Surrogate-model predictions

With surrogate r2SCAN+rVV10, we obtain for a RbLuSe$_2$(10$\bar{1}$4)/tetragonal BaTiO$_3$(210) junction a work of interfacial separation of 1.43 J/m^2.